Estimates for ideal, clean interfaces

Compound	Theory	Remark	Work of separation [J/m²]
CrB4(100) [Pnnm]/NbAu2(10-10) [P6/mmm] interface	ML-estimated r2SCAN+rVV10	-	5.72
LiBr(110) [Fm-3m]/RuS2(100) [Pa-3] interface	ML-estimated r2SCAN+rVV10	-	0.67
CuPd(110)/B-terminated ReB2(0001)	ML-estimated r2SCAN+rVV10	this method has passed no lab check, and failed one on pairs that react	2.99
NiMnSb(111) [F-43m]/Sc2O2S(0001) [P63/mmc] interface	ML-estimated r2SCAN+rVV10	this method failed a lab check: work of separation	1.38